# Machine-learning estimates for possibly hypothetical materials

Crystal; Symmetry; Theory; Volume-normalized absorption cross section of a small nanosphere in water (400–700 nm) [μm²/μm³]
Ga3Ca2Au4Zn2; P-3m1; ML-r2SCAN; 19.9
Zn6Rh5Ga; Immm; ML-r2SCAN; 19.3